Machine-learning estimates, not calculations

* I4/mcm CuAl2(101) on Cmce Ga(100): surrogate r²SCAN+rVV10 work of separation 1.7 J/m2